Estimated by a model fitted to DFT

- alpha-Al2O3, Li_Al-Si_Al pair: surrogate HSE06 binding energy for all-neutral constituents 7.26 eV